Surrogate-model predictions

α-Al2O3, N on O's site next to Sb on Al's site by ML-HSE06 => binding energy (positive if they attract) (N_O(+1) + Sb_Al(+2) → N_O–Sb_Al(+3)) -0.37 eV
TiO2, interstitial Ni atoms [+3], anatase by surrogate r2SCAN => migration barrier 0.81 eV
4H-SiC, Pd at a site normally held by Si as a nearest neighbour of the C vacancy by ML-HSE06 => binding energy with pair and constituents neutral 3.82 eV
diamond cubic Si in Fd-3m, No. 227, defect pair of a substitutional germanium dopant and interstitial vanadium by ML-estimated DFT-HSE06 => binding energy of the complex for (Ge<sub>Si</sub>-vanadium<sub>i</sub>) (q = +1) from Ge<sub>Si</sub> (q = 0) + vanadium<sub>i</sub> (q = +1) (energy cost of separating the pair) 0.06 eV